Properties predicted by machine learning for real and hypothetical materials

Calculations on a (20-21)-oriented surface of YMn6Sn4 intermetallic [P-6m2, No. 187] with ML-RPBE yield an adsorption energy of CO by RPBE of -1.51 eV. With ML-DFT-r2SCAN, we obtain for a (110)-oriented surface of In2N (indium nitride) [I-42d, No. 122] an adsorption energy of H by r2SCAN of -0.57 eV. Calculations on a (310)-oriented surface of Y3S4 (yttrium sulfide) [I-43d, No. 220] with an ML model of the study of adsorption in HSE06+D4 (starting from r2SCAN's structures) yield an adsorption energy of H by HSE06+D4 of -1.00 eV. Calculations on a (20-21)-oriented surface of Ba3Al2Ge3 (barium aluminum germanide) [P-62m, No. 189] with an ML model of the study of adsorption in HSE06+D4 (starting from r2SCAN's structures) yield an adsorption energy of O by HSE06+D4 of -2.16 eV. Calculations on a (0001)-oriented surface of Nb9AlGa2N6 (niobium aluminum gallium nitride) [R3m, No. 160] with ML-RPBE yield an adsorption energy of H by RPBE of -0.58 eV. With ML-RPBE, we obtain for a (001)-oriented surface of Mg12Ag7Al2 intermetallic [Cmmm, No. 65] an adsorption energy of O by RPBE of -1.49 eV. Calculations on a (111)-oriented surface of MgRh2B2 (magnesium rhodium boride) [Fddd, No. 70] with an ML model of the study of adsorption in HSE06+D4 (starting from r2SCAN's structures) yield an adsorption energy of H by HSE06+D4 of -0.86 eV. Calculations on a (111)-oriented surface of ThCu3 intermetallic [Pm-3m, No. 221] with ML-RPBE yield an adsorption energy of H by RPBE of -0.44 eV. Calculations on a (001)-oriented surface of CoSi (cobalt silicide) [P4/mmm, No. 123] with an ML model of the study of adsorption in HSE06 (starting from r2SCAN's structures) yield an adsorption energy of OH by HSE06 of -0.55 eV. With ML-DFT-r2SCAN, we obtain for a (120)-oriented surface of Gd3Al2 intermetallic [Pbam, No. 55] an adsorption energy of N by r2SCAN of -2.70 eV. With ML-RPBE, we obtain for a (100)-oriented surface of In9B (indium boride) [P-1, No. 2] an adsorption energy of H by RPBE of 0.38 eV. With ML-DFT-r2SCAN, we obtain for a (110)-oriented surface of CaBi2O4 (calcium bismuth oxide) [P42/mbc, No. 135] an adsorption energy of CO by r2SCAN of -0.30 eV.